hexagonal tungsten disulfide (0001)/orthorhombic bismuth vanadate (010) junction by ML-r²SCAN+rVV10 with HSE06 band edges => hole barrier from WS$_2$ into BiVO$_4$ 2.51 eV